Read every value below as a machine-learned estimate of what the stated method would give, not as a calculation or measurement. Some random noise has been added.

For Hf occupying one Ge site and Bi occupying one Si site on neighbouring sites in SiGe (F-43m), the surrogate HSE06 neutral binding energy (referenced to the two isolated neutral defects, positive if pairing is favoured) is 1.5 eV.
According to surrogate r2SCAN, the solute segregation energy (energy with the dopant at its preferred interface site less that with it in the semiconductor) for an interface between WGe2 and Si(111) containing a single Sn atom replacing Si (remark: an idealized interface) equals -0.5 eV.
System: interstitial Zr with substitutional Sr on the B site as its nearest neighbour in cubic BN; functional: surrogate HSE06; pair binding energy (energy of the isolated neutral defects minus that of the neutral pair): 4.4 eV.
Estimated relaxed work of separation (cost per unit area of detaching the film, with the impurity on the more favourable face) for Zr-ended ZrB2(0001) (aluminium diboride structure) coated with Al3Sc(111), with 8.9e14 Cl atoms per square centimetre at the boundary (remark: this method has passed no lab check, and failed one on pairs that react) (surrogate r2SCAN+rVV10): about 0.1 J/m2.
When one Na atom in an interstitial position added to a complex of one vacancy and one C on adjoining lattice sites in silicon is treated with surrogate HSE06, the sequential binding energy (energy with which the preformed neutral cluster holds one further neutral interstitial) is 3.3 eV.
For reference, the surrogate r2SCAN relaxed work of separation for a layer of Tl(0001) on a substrate of Al-ended AlB2(0001) (aluminium diboride structure) with F at 0.86 monolayer coverage sandwiched between them (remark: not checked against measurements) is 0.27 J/m².
Our surrogate r2SCAN estimate of the relaxed work of separation (cost per unit area of detaching the film, with the impurity on the more favourable face) for Sc(0001)/W2C(111) (ζ-Fe2N structure) with 0.93 ML of Al between film and substrate (remark: not checked against measurements) is 3.3 J/m2.
For the Pt_i defect at the WSi2/Si(001) interface (remark: an idealized interface), the segregation energy (energy change on moving the dopant from inside the semiconductor to its most stable interface site) expected from surrogate r2SCAN is -2.2 eV.
The predicted relaxed interfacial work of separation for the Ru(0001)/B-type pentoxide-type Nb2O5(111) boundary decorated with P at an areal density of 4.0 nm^-2 (remark: this method failed a lab check: a work of adhesion's change between two substrates), using surrogate r2SCAN+rVV10, is about 0.5 J/m².
Surrogate HSE06 predicts the pairing energy (isolated neutral defects minus neutral pair, positive if bound) for interstitial Zr paired with a single O interstitial at nearest-neighbour distance in polar orthorhombic HfO2 to be about 5.9 eV.
Modelling Mg substituting for Si at the SiGe(001) face beneath a layer of VPd3 (remark: an idealized interface) with surrogate r2SCAN, one finds that the segregation energy (dopant energy at the best interface site minus that inside the semiconductor) is -3.0 eV.
If you need the neutral-pair binding energy for a complex of an interstitial Pd atom and the W_Si substitutional defect at nearest-neighbour separation in silicon, surrogate HSE06 gives 2.6 eV.
For a pair of adjacent defects in CdTe comprising substitutional Se on the Te site and the Co-on-Cd substitution (remark: all defects neutral), the surrogate HSE06 defect-defect binding energy is 0.23 eV.
Next is Ge with a single Fe atom replacing Ge sitting right next to substitutional S on the Ge site, where surrogate HSE06 puts the binding energy (energy released when two neutral defects form a neutral pair) at 1.61 eV.
Note that the surrogate HSE06 binding energy (neutral pair relative to its separate neutral parts, positive if bound) for a substitutional C atom paired with Ba on the Si sublattice at nearest-neighbour distance in silicon is 1.19 eV.
The value we adopt for the surrogate HSE06 sequential binding energy (energy with which the preformed neutral cluster holds one further neutral interstitial) of a vacancy whose nearest neighbours include four In in silicon with an interstitial Pt atom attached is 1.5 eV.
The table lists the surrogate r2SCAN interface segregation energy (lowest-energy interface site minus semiconductor bulk site) for Be substituting for Ge at an interface site in the amorphous Al2Si2O7/Ge(001) stack (remark: an idealized interface; a learned potential made the glass) as -3.1 eV.
